InLaSrS₄ (P1, No. 1); ML-r²SCAN and r²SCAN+rVV10; electronic permittivity: 5.71
CaNi5 (F-43m); ML-r²SCAN (remark: without LO-TO splitting); top optical phonon: 338 cm⁻¹
a-B₂₀Co₁₆Ni₆₄; ML-r²SCAN (remark: a learned potential made the glass); formation energy: -0.02 eV/atom
Fm3̄m MgSe(100)/Fddd RuAl₂(111) junction, lattice match 2; ML-r²SCAN+rVV10 with HSE06 band edges; valence offset (film less substrate): -2.35 eV
P6̄m2 WN(101̄2)/Cm AlGa₃N₄(010) [wurtzite (11-20)] interface; ML-r²SCAN+rVV10 (remark: this method failed a lab check); work of separation: 3.36 J/m²
a-SiO₂/a-HfO₂ heterostructure with a ternary oxide interlayer of 75 cation% Nb and 25 cation% Te; ML-r²SCAN (remark: a learned potential made the glass; this method failed a lab check; the HfO2 is largely crystalline); threshold shift: -0.476 V
Ta₂Se/single-layer BiOBr junction; ML-r²SCAN+rVV10 with HSE06 band edges (remark: this method failed a lab check); electron barrier: -0.41 eV
AuPb2 on InAlP2(110); ML-r²SCAN; interface energy: 0.69 J/m²
Ir₂Co₆Hf₃Sr₆S₁₈ (P3₁21, No. 152), for T = 300 K; ML-r²SCAN; isotopically pure lattice thermal conductivity: 1.05 W/(m K)
Pd(100)/single-layer GeS junction; ML-r²SCAN+rVV10; unrelaxed work of separation: 2.96 J/m²
Fe₅Y₂Si₄ (Fmmm, No. 69), (111) surface plane; an ML model of the study of adsorption in HSE06 (starting from r²SCAN's structures); adsorption energy of H by HSE06: -0.89 eV
amorphous Ta69Si17Ni14 oxide; ML-r²SCAN with HSE06's shift (remark: a learned potential made the glass; this method failed a lab check); predicted Tauc gap: 4.73 eV